Formula, Method, Remark, Result
Th3P4-type Sm3S4, ML-r²SCAN, -, ω_p 2.54 eV
"orthorhombic RuAs2 (101) contacted by orthorhombic perovskite SrNbO3 (101), fit 2", ML-r²SCAN+rVV10 with HSE06 band edges, this method failed a lab check, Schottky barrier Φ_n 0.50 eV